Estimates for ideal, clean interfaces

ML-estimated r2SCAN+rVV10 predicts that a film of orthorhombic Ir$_{2}$Si(001) on β-Ta$_{2}$N(10-10) has a work of separation of 4.2 J/m².
ML-estimated r2SCAN+rVV10 predicts that a film of Sb(0001) on lithiophosphate-type Li$_{3}$PO$_{4}$(010) (remark: this method failed a lab check: a work of adhesion's change between two substrates) has a work of separation of 0.3 J/m².
ML-estimated r2SCAN+rVV10 predicts that a film of orthorhombic SrSn(010) on α-Ti$_{3}$SiC$_{2}$(0001) has a work of separation of 1.8 J/m².
ML-estimated r2SCAN+rVV10 predicts that a film of hexagonal NiAs(10-11) on monoclinic Nb$_{6}$C$_{5}$(021) has a work of separation of 3 J/m².